ML estimates for known or invented materials (not calculations).

* SrCaZnGa (Amm2): ML-r2SCAN meta-GGA root-mean-square Fermi velocity 4.31 ×10⁵ m/s
* Mg3NiGa10 (Pbcn): ML-r2SCAN meta-GGA root-mean-square Fermi velocity 8.1 ×10⁵ m/s
* Ca13 Hf9 Hg6 Zn12 (Cm): ML-r2SCAN meta-GGA root-mean-square Fermi velocity 2.43 ×10⁵ m/s
* Cu3 Ge1 Pt4 (P4/m): ML-r2SCAN meta-GGA root-mean-square Fermi velocity 6.68 ×10⁵ m/s
* Al2 Ga2 Pr1 (I4/mmm): ML-r2SCAN meta-GGA root-mean-square Fermi velocity 7.42 ×10⁵ m/s
* Co2 Mn1 Nb2 Ti1 W4 (P2<sub>1</sub>/m): ML-r2SCAN meta-GGA root-mean-square Fermi velocity 2.54 ×10⁵ m/s
* Ca2 Hf6 Sn3 (P-62m): ML-r2SCAN meta-GGA root-mean-square Fermi velocity 2.98 ×10⁵ m/s
* In2 Ir1 Rh1 Sr1 (P4/mmm): ML-r2SCAN meta-GGA root-mean-square Fermi velocity 5.62 ×10⁵ m/s